Surrogate-model predictions for possibly hypothetical materials (not calculations).

Calculations on La3Co on top of a-ZrO2 with ML-r2SCAN (remark: a learned potential made the glass; this method failed a lab check) yield an effective work function of 3.57 eV. Calculations on crystalline ScTa on top of a-Al2O3, with 2 interfacial O atoms per nm² with ML-r2SCAN (remark: a learned potential made the glass; this method failed a lab check) yield an effective work function of 3.54 eV. Calculations on largely disordered Ni3Ti on amorphous HfO2 with 4.5 O/nm² between them with ML-r2SCAN (remark: a learned potential made the glass; this method failed a lab check) yield an effective work function of 4.27 eV. With ML-r2SCAN, we obtain for crystalline PdZn on top of a-Al2O3 (remark: a learned potential made the glass; this method failed a lab check) an effective work function of 4.60 eV. Calculations on crystalline W3LaC4 on amorphous Al2O3 with 7 O/nm² between them with ML-r2SCAN (remark: a learned potential made the glass; this method failed a lab check) yield an effective work function of 4.09 eV. Calculations on Ti3Mn on top of a-Al2O3, with 4.5 interfacial O atoms per nm² with ML-r2SCAN (remark: a learned potential made the glass; this method failed a lab check) yield an effective work function of 3.72 eV. Calculations on WZr on top of a-Al2O3, with 2 interfacial O atoms per nm² with ML-r2SCAN (remark: a learned potential made the glass; this method failed a lab check) yield an effective work function of 3.75 eV. Calculations on crystalline CoW on top of a-SiO2 with ML-r2SCAN (remark: a learned potential made the glass; this method failed a lab check) yield an effective work function of 4.39 eV. With ML-r2SCAN, we obtain for LuTc on top of a-Al2O3 (remark: a learned potential made the glass; this method failed a lab check) an effective work function of 3.45 eV. Calculations on Be3Cr on top of a-HfO2 with ML-r2SCAN (remark: a learned potential made the glass; this method failed a lab check) yield an effective work function of 3.64 eV. With ML-r2SCAN, we obtain for crystalline V3MoC4 on top of a-HfSiO4, with 2 interfacial O atoms per nm² (remark: a learned potential made the glass; this method failed a lab check) an effective work function of 5.42 eV. With ML-r2SCAN, we obtain for Au3W on top of a-Al2O3 (remark: a learned potential made the glass; this method failed a lab check) an effective work function of 4.72 eV. Calculations on crystalline W3TiN4 on top of a-Al2O3 with ML-r2SCAN (remark: a learned potential made the glass; this method failed a lab check) yield an effective work function of 5.09 eV. With ML-r2SCAN, we obtain for largely disordered W3La on top of a-HfSiO4 (remark: a learned potential made the glass; this method failed a lab check) an effective work function of 3.73 eV. Calculations on CuSc on top of a-ZrO2 with ML-r2SCAN (remark: a learned potential made the glass; this method failed a lab check) yield an effective work function of 3.60 eV. With ML-r2SCAN, we obtain for Al3Au on amorphous ZrO2 (remark: a learned potential made the glass; this method failed a lab check) an effective work function of 3.62 eV. With ML-r2SCAN, we obtain for largely disordered Be3Pt on amorphous HfO2 (remark: a learned potential made the glass; this method failed a lab check) an effective work function of 3.83 eV. Calculations on Ni3Cd on amorphous SiO2 with ML-r2SCAN (remark: a learned potential made the glass; this method failed a lab check) yield an effective work function of 3.96 eV. Calculations on Mg3Ir on top of a-HfO2, with 7 interfacial O atoms per nm² with ML-r2SCAN (remark: a learned potential made the glass; this method failed a lab check) yield an effective work function of 3.61 eV. Calculations on Mn3Ti on top of a-HfSiO4 with ML-r2SCAN (remark: a learned potential made the glass; this method failed a lab check) yield an effective work function of 4.06 eV. Calculations on AlIn on top of a-Al2O3, with 7 interfacial O atoms per nm² with ML-r2SCAN (remark: a learned potential made the glass; this method failed a lab check) yield an effective work function of 4.14 eV. With ML-r2SCAN, we obtain for LuCo on top of a-HfO2 (remark: a learned potential made the glass; this method failed a lab check) an effective work function of 3.39 eV. With ML-r2SCAN, we obtain for crystalline Nb3V on top of a-Al2O3 (remark: a learned potential made the glass; this method failed a lab check) an effective work function of 3.91 eV. Calculations on W3Ir on amorphous Al2O3 with 2 O/nm² between them with ML-r2SCAN (remark: a learned potential made the glass; this method failed a lab check) yield an effective work function of 4.44 eV. With ML-r2SCAN, we obtain for MoNb on top of a-HfO2 (remark: a learned potential made the glass; this method failed a lab check) an effective work function of 3.78 eV. Calculations on largely disordered CdOs on top of a-ZrO2, with 4.5 interfacial O atoms per nm² with ML-r2SCAN (remark: a learned potential made the glass; this method failed a lab check) yield an effective work function of 4.64 eV. With ML-r2SCAN, we obtain for crystalline Fe3Ta on amorphous HfO2 (remark: a learned potential made the glass; this method failed a lab check) an effective work function of 4.02 eV. With ML-r2SCAN, we obtain for crystalline MoTiN2 on amorphous Al2O3 with 2 O/nm² between them (remark: a learned potential made the glass; this method failed a lab check) an effective work function of 4.63 eV. Calculations on largely disordered MoFe on top of a-HfO2 with ML-r2SCAN (remark: a learned potential made the glass; this method failed a lab check) yield an effective work function of 4.05 eV. Calculations on Pd3Hf on top of a-HfO2, with 7 interfacial O atoms per nm² with ML-r2SCAN (remark: a learned potential made the glass; this method failed a lab check) yield an effective work function of 4.98 eV. With ML-r2SCAN, we obtain for Ru3Hf on top of a-ZrO2 (remark: a learned potential made the glass; this method failed a lab check) an effective work function of 4.20 eV. With ML-r2SCAN, we obtain for crystalline VC on top of a-Al2O3 (remark: a learned potential made the glass; this method failed a lab check) an effective work function of 4.43 eV.